Approximate values: calculated results with some random noise added.

In approximate r2SCAN, the E_m in the (0 0 1) plane associated with nickel hopping between interstitial positions in 4H-CSi (q = 0) is about 1.47 eV.
Using approximate r²SCAN+rVV10 with HSE06 band edges, we find that the valence-band edge of BaTiO3 above that of PbS for P4mm BaTiO3(100) on Fm-3m PbS(110) is -2.67 eV.
We report the approximate HSE06 (+/0) CTL above the VBM for the (Ca_Al–Si_Al) defect complex in α-Al2O3 (R-3c) as 1.02 eV.
Checked the approximate r²SCAN+rVV10 work of separation W_sep for LaSe(100) covered by VIr3(100) and got 3.1 J m-2.
The entry for the (Mg_Si–H_i) defect complex in β-N4Si3 records the approximate HSE06 metastable (-/2-) CTL below the CBM as about 0.43 eV.
In approximate r2SCAN, the (+/0) CTL above the VBM associated with the point defect Li_Al in wurtzite AlN is 0.28 eV.
Result for fluorine on the carbon site paired with vanadium on the silicon site in 4H-CSi (P63mc), approximate r2SCAN level, binding energy E_b (F_C^{3+} + vanadium_Si^{0} → (F_C-vanadium_Si)^{3+}, energy cost of separating the pair): 0.7 eV.
The approximate r²SCAN+rVV10 with HSE06 band edges functional places the valence-band edge of CuBSe2 above that of Cs2O for CuBSe2(110) on a Cs2O(0001) substrate at -0.54 eV.
The entry for a Σ5(210) grain boundary in Mo with O in hole 1 records the approximate r²SCAN (Ansatz, on a learned potential's structure, mesh ang: 32) E_seg per defect as -2.68 eV.
In approximate r²SCAN (VASP, relaxed), the energy of segregation from the bulk associated with sample 1 of the contact of amorphous Ti0.50Si0.50 on silicon with Si replaced by B at plane 4, site 4 (4 Si neighbours) is -0.5 eV.
The approximate r2SCAN E(d = 5.36 Å) − E(nearest pair) for q = -2 (lowest found) for the (Ca_La–Sr_La) defect complex in rhombohedral AlLaO3 is -0.33 eV.
In the approximate r²SCAN+rVV10 with HSE06 band edges description of Bi2Te2Se(0001) on a Sr3P4(010) substrate, the conduction-band edge of Bi2Te2Se above that of Sr3P4 is -1.53 eV.
If approximate r2SCAN is used for the (Ga_Hf–Y_Hf) defect complex in ordered Hf0.5Zr0.5O2 (Pc, an ordered alloy) (remark: the host may rearrange around Ga_Hf–Y_Hf(0)), the resulting binding energy E_b (Ga_Hf^{0} + Y_Hf^{0} → (Ga_Hf-Y_Hf)^{0}, energy cost of separating the pair) is 0.3 eV.
In this work, the binding energy E_b (Fermi energy at mid-gap, energy cost of separating the pair) for the (Al_Sc–Mg_Sc) defect complex in cubic O3Sc2 at the approximate HSE06 level is -0.1 eV.
In the approximate HSE06+SOC description of the interface of Hg0.5Zn0.5S with Cd0.125Mg0.875S, (001) orientation, at the in-plane lattice constant of GaAs, the valence-band edge of Hg0.5Zn0.5S above that of Cd0.125Mg0.875S is about 0.79 eV.
In this work, the upper bound to the energy barrier for 2D migration in the (0 1 0) plane for manganese hopping between interstitial positions in polar orthorhombic HfO2 (q = +3, unpaired electrons: 4) (remark: r2SCAN's barrier changed by +0.44 eV from the smaller supercell to the larger, so it may not be converged in the cell's size) at the approximate r2SCAN level is 2.8 eV.
For the segregation energy at the most favorable site for Pt alloyed with Mn (T = 700 K), the approximate r2SCAN value is -0.08 eV.
Evaluating the energy of segregation from the bulk for the In-doped a-Ti0.50(Si,Ge)0.50/Si0.5Ge0.5 contact stack (wide sample 3, dopant occupying Ge site 17 in the film, next to 5 Ti, 1 Ge and 3 Si) with approximate r²SCAN (VASP, unrelaxed) gives 0.41 eV.
